Surrogate-model predictions

Q: What does ML-estimated r2SCAN+rVV10 give for CuZn(110) on top of Ti-ended CaTiO₃(010) (orthorhombic perovskite type) (remark: this method failed a lab check: a work of adhesion's change between two substrates)?
A: The work of separation is 0.91 J/m².

Q: What does ML-estimated r2SCAN+rVV10 give for an I4/mmm Pt₂Si(101)/R3̄m RbLuSe₂(112̄0) stack (remark: this method failed a lab check: work of separation)?
A: The work of separation is 1.12 J/m².

Q: What does ML-estimated r2SCAN+rVV10 give for a P4/mbm V₃B₂(201)/Imma MgB₇(010) stack (remark: this method failed a lab check: work of separation)?
A: The work of separation is 3.38 J/m².

Task: estimate the ML-estimated r2SCAN+rVV10 result for a P6₃/mmc Hf₂S(0001)/Fm3̄m ThN(111) stack.
Answer: work of separation 3.56 J/m²

Q: What does ML-estimated r2SCAN+rVV10 give for a Pnma Ni₂Si(101)/Pm3̄m YPt₃(110) stack?
A: The work of separation is 4.21 J/m².

Q: What does ML-estimated r2SCAN+rVV10 give for a R3̄m B₁₃C₂(011̄2)/Pna2₁ ZnGeN₂(010) stack (remark: this method failed a lab check: work of separation)?
A: The work of separation is 4.21 J/m².

Q: What does ML-estimated r2SCAN+rVV10 give for P41212 SiO2(001) on Pna21 CdP2(010)?
A: The work of separation is 1.78 J/m².

Q: What does ML-estimated r2SCAN+rVV10 give for a Pm3̄n V₃Sn(111)/Fm3̄m SrO(100) stack (remark: this method failed a lab check: work of separation)?
A: The work of separation is 1.68 J/m².

Task: estimate the ML-estimated r2SCAN+rVV10 result for P4/mbm Mo3B2(201) on Pm-3m MgPd(110).
Answer: work of separation 3.39 J/m²

Q: What does ML-estimated r2SCAN+rVV10 give for a Pnma Mg₂SiO₄(010)/P2/c ScNbO₄(010) stack?
A: The work of separation is 1.71 J/m².

Q: What does ML-estimated r2SCAN+rVV10 give for P42/mnm SnO2(100) on I4mm BaSrTi2O6(100) [perovskite (110)]?
A: The work of separation is 2.01 J/m².

Q: What does ML-estimated r2SCAN+rVV10 give for a P6₃/mmc V₂GaC(0001)/Cmcm ZrGe₂(021) stack?
A: The work of separation is 3.97 J/m².

Task: estimate the ML-estimated r2SCAN+rVV10 result for a Pbam Y₄C₅(010)/P3̄m1 TiSe₂(0001) stack.
Answer: work of separation 1.56 J/m²

Q: What does ML-estimated r2SCAN+rVV10 give for Li(110) on top of Mo₂B(101) (CuAl2 type) (remark: this method has passed no lab check, and failed one on pairs that react)?
A: The work of separation is 2.29 J/m².

Q: What does ML-estimated r2SCAN+rVV10 give for P63/mmc Re(0001) on Fddd TiSi2(001)?
A: The work of separation is 5.38 J/m².

Task: estimate the ML-estimated r2SCAN+rVV10 result for an Im3̄m Ta(110)/Ama2 Sr₂SnS₄(010) stack (remark: this method failed a lab check: work of separation).
Answer: work of separation 1.94 J/m²